Estimated by a model fitted to DFT

According to ML-estimated HSE06, F occupying one N site with Ti on the Ga sublattice as its nearest neighbour in wurtzite GaN (space group P63mc) has a reaction energy gain for F_N(+2) + Ti_Ga(+1) → F_N–Ti_Ga(+3) of -1.1 eV.
According to estimated HSE06, K substituting for Ge adjacent to a single Sb atom replacing Ge in diamond-cubic Ge (space group Fd-3m) has a stabilization energy of the pair in K_Ge(-2) + Sb_Ge(+1) → K_Ge–Sb_Ge(-1) of 0.88 eV.
According to ML-HSE06, the As_Ga-Mo_Ga pair in zinc-blende GaAs has a binding energy at E_F = mid-gap of 0.29 eV.
At the ML-estimated HSE06 level, the Zn_Ga-K_i pair in zinc-blende GaP shows a binding energy of the pair in charge state 0 of 0.5 eV.
At the ML-estimated HSE06 level, Si occupying one O site and one La atom in place of a host Hf atom side by side in HfO2 (space group Pca21) shows a charge-neutral pair binding energy of 2.95 eV.
According to estimated HSE06, one Se atom in place of a host Zn atom directly beside one Co atom in an interstitial position in zinc-blende ZnSe has a binding energy (positive if they attract) (Fermi level at the valence band's top) of -0.11 eV.
At the ML-predicted HSE06 level, Ba on Zr's site next to interstitial H in zircon, ZrSiO4 shows a neutral complex dissociation energy of 5.21 eV.
At the surrogate HSE06 level, the N interstitial directly beside Cl occupying one O site in monoclinic ZrO2 shows a charge-conserving binding energy for Cl_O(+1) + N_i(+1) → Cl_O–N_i(+2) of 0.09 eV.
According to surrogate HSE06, Cu on Al's site next to Li on Al's site in zinc-blende AlAs (space group F-43m) has a binding energy for all-neutral constituents of 0.37 eV.
At the ML-HSE06 level, the Cl_O-O_i complex in α-Al2O3 shows a binding energy (positive if they attract) (Cl_O(+1) + O_i(-2) → Cl_O–O_i(-1)) of 1.58 eV.
According to ML-HSE06, one As atom in place of a host Al atom adjacent to substitutional B on the Al site in wurtzite AlN (space group P63mc) has a binding energy of the -2 complex of 0.77 eV.
At the ML-estimated HSE06 level, a complex of Fe substituting for Ti and a Mn_Sr substitution in tetragonal SrTiO3 (space group I4/mcm) shows a binding energy (positive if they attract) (Fe_Ti(+1) + Mn_Sr(+1) → Fe_Ti–Mn_Sr(+2)) of 0.07 eV.
According to estimated hybrid DFT (HSE06), a substitutional Nb impurity neighboring the vanadium interstitial in cubic diamond (carbon) has a pairing energy for Nb$_{\mathrm{C}}^{0}$ + vanadium$_{\mathrm{i}}^{1+}$ -> (Nb$_{\mathrm{C}}$-vanadium$_{\mathrm{i}}$)$^{1+}$ (positive means attraction) of 2.36 eV.
According to ML-predicted HSE06, the F_i-Li_i complex in low quartz (SiO2) has a neutral complex dissociation energy of 6.88 eV.
According to ML-HSE06, germanium in place of one indium atom paired with a vacant indium site in zinc-blende InP has a binding energy (positive if they attract) (Ge_In(+1) + v_In(-3) → Ge_In–v_In(-2)) of 0.94 eV.
According to surrogate HSE06, the Ba_Zn-Co_i pair in wurtzite ZnO has a binding energy (attraction positive) for Ba_Zn(0) + Co_i(+1) → Ba_Zn–Co_i(+1) of 0.01 eV.
According to ML-HSE06, a Ce vacancy beside a vacancy on the Ce site in ceria (CeO2) has a binding energy for E_F pinned at mid-gap of 0.19 eV.
According to ML-HSE06, a Ga atom occupying a Si site beside Br replacing a Si atom in c-Si has a binding energy (positive if they attract) (Br_Si(+3) + Ga_Si(-1) → Br_Si–Ga_Si(+2)) of 1.82 eV.
At the ML-predicted HSE06 level, Y on W's site next to a vacancy of S in bulk 2H-WS2 shows a binding energy at E_F = mid-gap of 0.65 eV.
At the surrogate HSE06 level, Cl at a site normally held by O in the first coordination shell of substitutional C on the O site in bixbyite In2O3 shows a binding energy associated with C_O(+2) + Cl_O(+1) + 3 e⁻ → C_O–Cl_O(0) of 0.11 eV.
According to ML-HSE06, the Ca_B-Mg_B complex in bulk hexagonal BN has a binding energy (positive if they attract) (Ca_B(+1) + Mg_B(+1) → Ca_B–Mg_B(+2)) of 1.57 eV.
According to ML-predicted HSE06, F occupying one As site in the first coordination shell of Si occupying one As site in cubic BAs (space group F-43m) has an energy gain upon F_As(+2) + Si_As(-1) → F_As–Si_As(+1) of 1.04 eV.
According to estimated HSE06, the first-neighbour pair formed by substitutional Nb on the Mo site and a single Ga atom replacing Mo in bulk 2H-MoS2 has a binding energy for E_F pinned at the conduction band's bottom of -1.23 eV.
According to surrogate HSE06, interstitial H next to interstitial Li in rock-salt MgO has an association energy for H_i(+1) + Li_i(+1) → H_i–Li_i(+2) of -0.22 eV.